{"compound": "monoclinic NbAl2MnLi3O7", "space_group": "Pc, no. 7", "system": "(0 1 0) slab", "method": "ML-r²SCAN+rVV10", "ionization potential (IP) [eV]": 3.0}
{"compound": "a-Hf18.1Y14.9Nb2.5O64.6", "method": "ML-r2SCAN", "remark": "a learned potential made the glass", "static dielectric constant": 20}
{"compound": "interface of Ga0.1875In0.8125Sb with Cd0.5625Zn0.4375Te, pseudomorphic on InSb(110)", "method": "ML-HSE06 + SOC", "remark": "this method failed a lab check", "conduction band step from In0.8125Ga0.1875Sb to Zn0.4375Cd0.5625Te [eV]": 0.6}
{"compound": "monoclinic OF8", "space_group": "C2/c, no. 15", "system": "(0 0 1) slab", "method": "ML-r2SCAN", "ionization potential (IP) [eV]": 8.7}
{"compound": "Pt3Sn(111) on NaCl(001) (rock salt structure)", "method": "ML-r²SCAN+rVV10 with HSE06 band edges", "Schottky barrier height for electrons [eV]": 3.6}
{"compound": "monoclinic PdCa2B2", "space_group": "C2/m, no. 12", "method": "ML-r2SCAN", "bulk elastic modulus [GPa]": 58}
{"compound": "RuAl(110)/La2SiO5(−101) (X1 oxyorthosilicate type) interface", "method": "ML-r²SCAN+rVV10", "remark": "this method failed a lab check", "separation work [J m-2]": 1.2}
{"compound": "trigonal Na2SO3", "space_group": "P-3, no. 147", "method": "ML-r2SCAN", "optical permittivity ε_opt": 2.4}
{"compound": "tetragonal Sc3Au4LaBa2", "space_group": "P-4m2, no. 115", "method": "ML-r2SCAN", "estimated bandgap energy [eV]": 0.0}
{"compound": "tetragonal Cd3MgS4", "space_group": "P-4m2, no. 115", "method": "ML-r2SCAN", "bulk elastic modulus [GPa]": 60}
{"compound": "triclinic Ru6Os2Co3Cd12VO36", "space_group": "P-1, no. 2", "method": "ML-r²SCAN+U", "remark": "without LO-TO splitting", "highest optical phonon frequency at Γ [1/cm]": 750}
{"compound": "trigonal EuFe2O3", "space_group": "P-3m1, no. 164", "system": "(10-11) slab", "method": "ML-r²SCAN+rVV10", "workfunction [eV]": 2.9}